# Surrogate-model predictions for known or invented materials

Cr3Al on amorphous HfO2 by ML-r²SCAN (remark: a learned potential made the glass; this method failed a lab check) -> EWF 3.8 eV
NbV3W2 (Cmmm) by ML-r²SCAN -> intraband plasma frequency 6.4 eV
orthorhombic Mo2Ta3O10 (Cmc2_1) by ML-GW (G₀W₀@r²SCAN) -> estimated energy band gap 0.7 eV
rhombohedral Ni3TaSc2B3N4 (R-3) by ML-r²SCAN -> bulk modulus 246 GPa
Li18Ta17ReO36 (Cm), (023) surface by ML-RPBE -> H adsorption energy (RPBE) -0.7 eV
cubic gallium nitride (110) covered by tetragonal cobalt distannide (101) by ML-r²SCAN+rVV10 (remark: this method failed a lab check) -> ideal work of separation 1.3 J m⁻²
orthorhombic BiAu2Rb4P (Amm2) by ML-r²SCAN+rVV10 -> valence-band hole effective mass 2.0 m₀
monoclinic Zn2Si2AsSb3 (C2) by ML-r²SCAN+rVV10 -> G-modulus 37 GPa
LiCdWF8 (I-4) by ML-r²SCAN+U -> ΔHf -2.8 eV atom⁻¹
Ni (P63/mmc), dilute Ga solute by ML-r²SCAN -> E_sol relative to the pure solute element -1.0 eV
tetragonal CuPrGe (P4/nmm) by ML-r²SCAN (remark: 4f levels left out) -> estimated energy band gap 0.0 eV
alumina/Nb3Cd interface by ML-r²SCAN (remark: a learned potential made the glass; this method failed a lab check) -> EWF 3.9 eV
4H-SiC(0001)/Be2Fe interface by ML-r²SCAN -> interfacial energy γ 2.7 J m⁻²
gallium antimonide–ZnS1−xTex (x = 0.75) heterointerface, (001) orientation, at the in-plane lattice constant of Al0.0625Ga0.9375Sb by ML-HSE06 with spin–orbit coupling (remark: this method failed a lab check) -> VBO (first layer relative to the second layer) 0.8 eV
Ti3Zn2C2 (I41/amd), (100) surface by ML-r²SCAN -> surface energy per unit area 1.9 J m⁻²
triclinic Ga4InAlSe5S4 (P-1) by ML-r²SCAN -> ε_inf 5.8
cubic NaB6 (Pm-3m), (110) face by an ML model of the study of adsorption in HSE06 (starting from r²SCAN's structures) -> E_ads(O) from HSE06 -1.4 eV
monoclinic In3YSr2O8 (P2_1) by ML-r²SCAN -> low-frequency dielectric constant 15
GdTb3(BO3)4 (R32) by ML-r²SCAN+U and HSE06 -> ε_inf 3.1
monoclinic GaScLu2O6 (P2_1/c) by ML-r²SCAN (remark: without LO-TO splitting) -> top zone-centre optical mode 667 cm-1
tetragonal Ga4Au3ScCa2 (P-4m2) by ML-r²SCAN -> intraband plasma frequency 4.4 eV
amorphous arsenic-selenium-sulfur (37 at.% As, 39 at.% Se and 24 at.% S) by ML-r²SCAN+rVV10 (remark: a learned potential made the glass) -> Young's modulus E 14 GPa
monoclinic NbMoSrO5 (C2/c) by ML-r²SCAN+U and HSE06 -> ε_inf 5.3
monoclinic Zn3Al18Mg2Si3P28 (P2_1), P-on-Zn antisite defect by ML-HSE06 (remark: further charges may be stable) -> E(0/1+) - E_VBM 1.2 eV
orthorhombic AgLiNa4Cs2I8 (Ccce) by ML-r²SCAN+rVV10 -> valence-band hole effective mass 2.1 m₀
orthorhombic Ga11CuCo4 (Cmmm) by ML-r²SCAN -> ρ(300 K) 28 μΩ cm
hexagonal AuHoSb (P6_3/mmc) by ML-r²SCAN -> intraband plasma frequency 1.4 eV
KLiWO4·H2O (Pbca) by ML-r²SCAN -> ε_inf 2.5
amorphous W-In-Al-O (cation ratio W:In:Al = 52:28:20) by ML-r²SCAN (remark: a learned potential made the glass) -> static relative permittivity εr 10
triclinic BeCd4O5 (P1) by ML-r²SCAN -> ΔHf -1.5 eV atom⁻¹
CuZn(110) on Ta2C(0001) (anti-CdI2 structure) by ML-r²SCAN+rVV10 (remark: this method failed a lab check) -> ideal work of separation 4.2 J m⁻²
rhombohedral Ta3MoP6O24 (R3) by ML-r²SCAN+U -> electron effective mass 6 m₀